Approximate values from a learned model for known or invented materials:

Formula, Space group, Method, Plasma frequency [eV]
Mg3Al3VCo, Immm, ML-r²SCAN, 3.0
Mo4ReSi3, P63/mmc, ML-r²SCAN, 3.8
BaAl2Zn2Ag2, Imm2, ML-r²SCAN, 4.9
ScTiZnIr, I-4m2, ML-r²SCAN, 2.0
VRu2RhB, P4/mmm, ML-r²SCAN, 3.9
Sc20SiNi6Ru6, P4/nmm, ML-r²SCAN, 1.7
Hf3NSb4, R3, ML-r²SCAN, 2.9
Mn3Co4Ge6, Cmm2, ML-r²SCAN, 2.7
HfZrSP, P-3m1, ML-r²SCAN, 3.7
Ba2PdNb3Sn4, P-4m2, ML-r²SCAN, 2.2
Nb6In2C, Fm-3m, ML-r²SCAN, 2.8
LaCeO2, C2/m, ML-r²SCAN, 2.2
Ba2SrLa12N15, Pm, ML-r²SCAN, 1.3
Mn4Ni3CuAs4, P-43m, ML-r²SCAN, 4.1
YRhCu2, I4/mmm, ML-r²SCAN, 4.3
LaYMg2Ag4, R-3m, ML-r²SCAN, 4.4